Properties predicted by machine learning (not calculations):

| Crystal | Theory | Remark | Ideal work of separation [J/m2] |
|---|---|---|---|
| Li(110) on a MoB2(01−12) substrate | ML-r²SCAN+rVV10 | this method failed a lab check | 2.6 |
| Ta(110) on Ti-ended PbTiO3(100) (tetragonal perovskite structure) | ML-r²SCAN+rVV10 | this method failed a lab check | 2.6 |
| Sc(0001) on ZrO2(101) (tetragonal zirconia structure) | ML-r²SCAN+rVV10 | this method failed a lab check | 2.5 |
| Ru(0001) on a TiC(001) substrate | ML-r²SCAN+rVV10 | this method failed a lab check | 3.8 |
| Cu3Au(111) on an Y2SiO5(001) substrate | ML-r²SCAN+rVV10 | this method failed a lab check | 0.9 |
| Co(0001) on Y2SiO5(001) (X2 oxyorthosilicate structure) | ML-r²SCAN+rVV10 | this method failed a lab check | 1.1 |
| Ba(110) on a BeAl2O4(100) substrate | ML-r²SCAN+rVV10 | this method failed a lab check | 1.7 |
| Sb(0001) on a V2C(111) substrate | ML-r²SCAN+rVV10 | this method failed a lab check | 2.0 |
| Sc(0001) on an Y2O3(110) substrate | ML-r²SCAN+rVV10 | this method failed a lab check | 1.7 |
| W(110) on a polar orthorhombic hafnia-structured ZrO2(210) substrate | ML-r²SCAN+rVV10 | this method failed a lab check | 1.7 |
| CuPd(110) on a TaN-terminated Ta2N(10−11) substrate | ML-r²SCAN+rVV10 | this method failed a lab check | 3.0 |
| In(101) on an YB6(111) substrate | ML-r²SCAN+rVV10 | this method failed a lab check | 1.0 |